Approximate values from a learned model for materials that may not exist:

ML-HSE predicts that Ta2Be6B3SbO18 (Ibam) has a predicted bandgap of 4.9 eV.
ML-r2SCAN with HSE06's shift gives amorphous Ge–Se–S (19 at.% Ge, 63 at.% Se and 18 at.% S) (remark: a learned potential made the glass; this method failed a lab check) a predicted Tauc-plot optical bandgap of 1.8 eV.
ML-r²SCAN predicts that the (11-1) facet of CsHS2O7 (P21/c) has an IP of 7.9 eV.
ML-HSE predicts that the (2-1-12) facet of Mn2SnCl6 (P-31m) (from the bulk band edges) has an IP of 6.9 eV.
ML-r²SCAN predicts that the (0001) surface of Na3Sc2Co6O13 (P-3m1) has a surface formation energy of 1.0 J/m^2.
ML-HSE predicts that the (001) surface of Cs2KMg3P3 (P4/nmm) (from the bulk band edges) has an IP of 1.8 eV.
ML-r²SCAN predicts that the Ir2Si–ZnO(10-10) interface has an interface energy per unit area of 0.9 J/m^2.
ML-r²SCAN gives RuSb on SiGe(001) an interface energy per unit area of 0.2 J/m^2.
ML-r2SCAN on a learned potential's paths gives migration of the Pt vacancy in CaPt7 (Fm-3m) (path: the easiest) a migration barrier of 1.3 eV.
ML-r²SCAN gives the (010) facet of GdTaAg8SbAs (Pmm2) a DFT-r2SCAN NH3 adsorption energy of -1.0 eV.
ML-GGA-PBEsol gives the (10-17) facet of AlZn3 (R-3m) a workfunction of 4.3 eV.
ML-HSE06 with spin-orbit coupling where it matters, over all directions gives C3H3BrN2 (P21/c) an electron effective mass m* of 4 m₀.
ML-r²SCAN predicts that YSO4 (Pc) has an electron effective mass m* of 3 m₀.
ML-r²SCAN predicts that a stack with a mixed oxide of lithium (75%) and indium (25%) between amorphous SiO2 and amorphous HfO2 (remark: a learned potential made the glass; this method failed a lab check; the HfO2 is largely crystalline) has a shift in threshold voltage of -0.76 V.
ML-r2SCAN+rVV10 gives a film of Fm-3m LuS(100) on I41/a ZrGeO4(001) (remark: this method failed a lab check) an ideal work of separation of 1.9 J/m^2.
ML-r²SCAN gives amorphous Si57La36Al7 oxynitride with 17% N (remark: a learned potential made the glass) a form. energy of -2.9 eV/atom.
ML-r2SCAN+rVV10 with HSE06 band edges predicts that Pnma TiSi(210) on P4/nmm SrTiN2(001) (remark: this method failed a lab check) has a φ_Bn of 0.2 eV.
ML-HSE06 on a learned potential's paths predicts that Se migration by the vacancy mechanism in GeSe (Fm-3m) (charge: -2, path: the easiest) has a migration barrier of 1.1 eV.
ML-r2SCAN with HSE06 band edges gives interstitial Ca in CaSiO3 (C2/c) (in the growth limit that most favours this defect) (remark: further charges may be stable) a formation energy (E_F = E_g/2) of 0.4 eV.
ML-r²SCAN gives Ce2Sn2O7 (Fd-3m) a static relative permittivity of 18.
ML-r²SCAN gives La2(BH4)(NH2) (R-3) a high-frequency dielectric constant ε_∞ of 5.8.
ML-HSE predicts that BaNpTe4 (C2/m) has a predicted bandgap of 0.0 eV.
ML-r2SCAN+rVV10 predicts that the Na2O(110)/Ni(001) interface (remark: this method failed a lab check) has an ideal work of separation of 1.5 J/m^2.
ML-r2SCAN with HSE06 band edges predicts that Si at the Sb position in YPtSb (F-43m) (in the growth limit that most favours this defect) (remark: further charges may be stable) has a formation energy (E_F = E_g/2) of 0.5 eV.